Estimated by a model fitted to DFT

surrogate hybrid DFT (HSE06) gives the C-Ca pair (C_Si–Ca_Si) in α-quartz SiO₂ [P3₂21] (remark: shallow levels aren't counted) a transition level below conduction band (0/-1) of 5.3 eV.
ML-predicted hybrid DFT (HSE06) predicts that the Si-Ti pair (Si_O–Ti_Ge) in α-quartz GeO₂ (remark: shallow levels aren't counted) has a transition level below conduction band (+1/0) of 2.46 eV.
ML-predicted hybrid DFT (HSE06) predicts that the Fe-Fe pair (Fe_Mg–Fe_Mg) in MgO (remark: shallow levels aren't counted) has a transition level below conduction band (+2/+1) of 3.66 eV.
surrogate hybrid DFT (HSE06) predicts that the Lu-Mn pair (Lu_Sc–Mnᵢ) in bixbyite Sc₂O₃ (remark: shallow levels aren't counted) has a transition level below conduction band (+4/+3) of 4.74 eV.